Provenance: each value below was estimated by a machine-learned model emulating the named method, and none was calculated or measured. Some random noise has been added.

Result for an interface holding Ti at 1/3 monolayer coverage between Re(0001) and Mo2N(001) (anti-anatase structure) (remark: this method has passed no lab check, and failed one on pairs that react), estimated r2SCAN+rVV10 level, film-substrate work of separation (including relaxation, with the impurity remaining on the surface where it is more stable): about 3.25 J/m².
As for interstitial Ni at the interface that Si(111) forms with ErBi (relaxed from COD 1539423) (remark: an idealized interface), the dopant segregation energy with estimated r2SCAN comes out at -1.4 eV.
Note on the nearest-neighbour pair of a single N atom replacing Ge and the Be-on-Si substitution in SiGe, ordered as zinc blende (the real alloy is random): neutral binding energy (referenced to the two isolated neutral defects, positive if pairing is favoured) with estimated HSE06 is 1.80 eV.
At the estimated HSE06 level, the neutral binding energy (referenced to the two isolated neutral defects, positive if pairing is favoured) for the defect formed when a vacant lattice site captures the W_i defect in Ge is about 2.54 eV.
When the complex formed when interstitial W joins the vacancy-dopant cluster B2V in Ge (Fd-3m) (remark: all defects neutral) is treated with estimated HSE06, the binding energy of the added interstitial is 4.79 eV.
Note that the estimated r2SCAN+rVV10 work of adhesion (energy per area to part the interface into relaxed surfaces, leaving the impurity where the energy is lower) for the interface between Cu(001) and 4H-type SiC(11-20) containing a sheet density of 1.3e15 H atoms per cm² (remark: this method failed its lab check) is 0.8 J/m².
We consider Te at a site normally held by Si at the interface that Si(001) forms with Zr2Cu (remark: an idealized interface), for which the estimated r2SCAN dopant segregation energy (best interface site relative to the semiconductor interior, negative if the interface is preferred) is about -2.0 eV.
Next is interstitial Pd attached to the dopant-decorated vacancy Zn2V in silicon, where estimated HSE06 puts the trap binding energy (last interstitial only, all species neutral, positive if trapped) at 3.2 eV.
